Formula; Space group; System; Functional; Remark; Result
HgI2 (001)/SnWO4 (100) interface; -; -; ML-r2SCAN+rVV10 with HSE06 band edges; -; ΔEv (HgI2 relative to SnWO4) 0.03 eV
LaS/AlN (000-1) metal-semiconductor junction; -; -; ML-r2SCAN with HSE06 band edges; this method failed a lab check; electron barrier height 2.81 eV
orthorhombic SrCdTi2O6; Pmn21; -; ML-r²SCAN; -; r2SCAN high-frequency relative permittivity 5.92
NiSi2 (111)/monolayer GaTe contact; -; -; ML-r2SCAN+rVV10; -; unrelaxed separation energy per unit area 0.31 J m⁻²
orthorhombic Ag2Rh2GeS6; Fdd2; -; ML-r²SCAN; -; electron band mass 0.81 m₀
Se36La33Ga31 glass; -; -; ML-r2SCAN+rVV10; a learned potential made the glass; energy of formation ΔEf -1.27 eV atom⁻¹
CeHfZr4Ge2O16; P2; -; ML-r²SCAN; -; enthalpy of formation -3.22 eV atom⁻¹
CoAl/Ge (110) metal-semiconductor junction; -; -; ML-r²SCAN; -; interface energy 1.31 J m⁻²
orthorhombic CrOsO4; Pnc2; (111) surface plane, from the bulk band edges; ML-r²SCAN; -; IP 5.82 eV
cubic Zr3Ge2SiN; Fd-3m; (110) surface plane; ML-r²SCAN; -; surface energy σ 1.22 J m⁻²
AuAl2 (111)/monolayer GaTe contact; -; -; ML-r2SCAN+rVV10 with HSE06 band edges; this method failed a lab check; electron barrier height 0.56 eV
Zn (0001) deposited on LiF (001); -; -; ML-r2SCAN+rVV10; this method failed a lab check; interfacial work of separation 0.28 J m⁻²